Rough figures, taken from calculations and perturbed at random

A Li_Al substitution in α-Al2O3 was studied in approximate HSE06, where its transition level above valence band (0/-1) equals 1.47 eV.
The P_C-C_i complex in 4H-SiC in P63mc was studied in approximate HSE06 (remark: P_C–C_i(+3) has rearranged away from the named sites), where its thermodynamic +3/+2 level above the valence band equals 1.02 eV.
Al at a site normally held by Hf as a nearest neighbour of Sr on the Hf sublattice in HfZrO4 in Pc (an ordered alloy) was studied in approximate HSE06 (remark: the host may rearrange around Al_Hf–Sr_Hf(-1)), where its transition level above valence band (-1/-3) equals 1.54 eV.